Surrogate-model predictions

With ML-predicted r2SCAN meta-GGA, we obtain for Cr interstitial migration in α-quartz O2Si (q = +1) a migration barrier of 0.44 eV.
With ML-estimated HSE06 hybrid DFT, we obtain for a F-for-Si substitution complexed with a Mg-for-Si substitution (F_Si–Mg_Si) in 4H-CSi [P63mc] a binding energy for (F_Si-Mg_Si)′ from F_Si• + Mg_Si′′ (positive if bound) of 1.95 eV.